These calculated values have been blurred a little, so none is exact

wurtzite GaN [P63mc], Cd on Ga's site next to Ge on Ga's site by approximate HSE06 → Fermi-level-dependent binding energy at mid-gap 0.58 eV
monoclinic HfO2, lanthanum on the hafnium site next to magnesium at a hafnium site by approximate HSE06 (remark: the host may rearrange around La_Hf–Mg_Hf(0)) → defect-pair binding energy for La_Hf(0) + Mg_Hf(0) → La_Hf–Mg_Hf(0) 1.23 eV